Output of a DFT surrogate for real and hypothetical materials

Ge$_{2}$V$_{3}$W$_{3}$ (R32, #155)
functional: ML-DFT-r2SCAN
interband contribution to ε$_{2}$ at 1 eV: 43.1

Ni$_{8}$Pd$_{7}$Rh$_{49}$ (Pm, #6)
functional: ML-DFT-r2SCAN
interband contribution to ε$_{2}$ at 1 eV: 79

HfTiC (C2/m)
functional: ML-DFT-r2SCAN
interband contribution to ε$_{2}$ at 1 eV: 25.6

Ca$_{2}$Rh$_{2}$Zn (Immm, #71)
functional: ML-DFT-r2SCAN
interband contribution to ε$_{2}$ at 1 eV: 20.6

Li9Ga4 (I4/mmm)
functional: ML-DFT-r2SCAN
interband contribution to ε$_{2}$ at 1 eV: 16.4

CuNi3Er3 (Cmcm)
functional: ML-DFT-r2SCAN
interband contribution to ε$_{2}$ at 1 eV: 39.0

Al$_{2}$GaSc (P4/mmm, #123)
functional: ML-DFT-r2SCAN
interband contribution to ε$_{2}$ at 1 eV: 11.4

Pd$_{2}$Pt$_{3}$Zn$_{6}$ (Pmmm, #47)
functional: ML-DFT-r2SCAN
interband contribution to ε$_{2}$ at 1 eV: 23.1

OSe$_{2}$Ta$_{2}$ (Pbcn, #60)
functional: ML-DFT-r2SCAN
interband contribution to ε$_{2}$ at 1 eV: 8.4

AgAu2GaN4 (I-42m)
functional: ML-r²SCAN+rVV10
interband contribution to ε$_{2}$ at 1 eV: 14.4

In$_{7}$Mg$_{3}$ (C2/m, #12)
functional: ML-DFT-r2SCAN
interband contribution to ε$_{2}$ at 1 eV: 76

ErGaNi (Pnma, #62)
functional: ML-DFT-r2SCAN
interband contribution to ε$_{2}$ at 1 eV: 37.4

Al$_{3}$Au$_{4}$Si (Pmm2, #25)
functional: ML-DFT-r2SCAN
interband contribution to ε$_{2}$ at 1 eV: 49.8

AlMnTa$_{2}$ (Fm$\bar{3}$m, #225)
functional: ML-DFT-r2SCAN
interband contribution to ε$_{2}$ at 1 eV: 33.8

CaMg$_{2}$Ni$_{3}$ (P6$_{3}$/mmc, #194)
functional: ML-DFT-r2SCAN
interband contribution to ε$_{2}$ at 1 eV: 31.0

InBiPd6Au (Cmmm)
functional: ML-DFT-r2SCAN
interband contribution to ε$_{2}$ at 1 eV: 43.9

Au$_{9}$Cr$_{2}$Ti (P4/mmm, #123)
functional: ML-DFT-r2SCAN
interband contribution to ε$_{2}$ at 1 eV: 42.0

Ba$_{6}$NiPt$_{4}$Sc$_{6}$ (P4/m, #83)
functional: ML-DFT-r2SCAN
interband contribution to ε$_{2}$ at 1 eV: 26.0

ordered In$_{0.5}$Ga$_{2.5}$Sc$_{2}$ (I4, #79)
functional: ML-DFT-r2SCAN
interband contribution to ε$_{2}$ at 1 eV: 38.8

Gd$_{2}$HfMn$_{2}$ (P4/mbm, #127)
functional: ML-DFT-r2SCAN
interband contribution to ε$_{2}$ at 1 eV: 35.0

Cu$_{3}$Pd$_{2}$Zn$_{4}$ (C2/m, #12)
functional: ML-DFT-r2SCAN
interband contribution to ε$_{2}$ at 1 eV: 22.0

As$_{3}$GeZr$_{4}$ (P$\bar{3}$m1, #164)
functional: ML-DFT-r2SCAN
interband contribution to ε$_{2}$ at 1 eV: 30.8

Ga$_{9}$In$_{6}$La$_{10}$Mg$_{5}$Zn$_{20}$ (P1, #1)
functional: ML-DFT-r2SCAN
interband contribution to ε$_{2}$ at 1 eV: 45.8

V5As3 (P63/mcm)
functional: ML-DFT-r2SCAN
interband contribution to ε$_{2}$ at 1 eV: 39.7

BaOTi$_{4}$ (P2$_{1}$/c, #14)
functional: ML-DFT-r2SCAN
interband contribution to ε$_{2}$ at 1 eV: 31.0

Y8Mg2GaPd2 (P6mm)
functional: ML-DFT-r2SCAN
interband contribution to ε$_{2}$ at 1 eV: 35.9

Ca$_{4}$Pt$_{5}$Y (P4/mmm, #123)
functional: ML-DFT-r2SCAN
interband contribution to ε$_{2}$ at 1 eV: 43.3

Y4GeTeS2 (P4mm)
functional: ML-r²SCAN+rVV10
interband contribution to ε$_{2}$ at 1 eV: 8.0

Ca$_{2}$La$_{2}$Sr (P4/mbm, #127)
functional: ML-DFT-r2SCAN
interband contribution to ε$_{2}$ at 1 eV: 35.2

GeMg$_{2}$Sc (P4/mmm, #123)
functional: ML-DFT-r2SCAN
interband contribution to ε$_{2}$ at 1 eV: 19.0

HfMo$_{6}$Ta (Amm2, #38)
functional: ML-DFT-r2SCAN
interband contribution to ε$_{2}$ at 1 eV: 40.9

AgAl$_{12}$Mg$_{3}$ (P4/mmm, #123)
functional: ML-DFT-r2SCAN
interband contribution to ε$_{2}$ at 1 eV: 67